crystal, theory, remark, ε_s
"non-crystalline silicon lanthanum aluminum oxide (La/(Si+La+Al) = 0.3, Al/(Si+La+Al) = 0.11)", ML-r2SCAN, a learned potential made the glass, 9.9